RT ML-estimated band gap of CrBr2.2O0.8: 1.69 electron-volts
Inset: BCuMgS3; ML-estimated band-gap energy = 2.7 electron volts.
Answer: the room-temperature ML-estimated band gap of BiI0.8Br0.2O is 1.56 eV.
The ML-estimated band gap of CsIn0.1W1.9O6 is close to 3.25 eV.